| Compound | Symmetry | Case | Theory | E_vac − EF [eV] |
|---|---|---|---|---|
| orthorhombic LaRu2RhB2 | Cmmm | (001) surface | ML-DFT (r2SCAN) | 2.91 |
| cubic Li3N4 | I-43d | (110) surface | ML-DFT (r2SCAN) | 2.76 |
| tetragonal Rh2IrSi | P42/n | (130) surface | ML-DFT (r2SCAN) | 5.02 |
| NaBe6Ge4Si12O36 | P6/m | (20-21) surface | ML-DFT (r2SCAN) | 5.33 |
| Zr2In | Pnma | (120) surface | ML-DFT (r2SCAN) | 3.93 |
| tetragonal CoRuP | P4/nmm | (103) surface | ML-DFT (r2SCAN) | 4.74 |
| Te4Tl3 | R3m | (11-23) surface | ML-RPBE | 4.37 |
| orthorhombic SrCo3Pt2 | Cmmm | (201) surface | ML-DFT (r2SCAN) | 3.60 |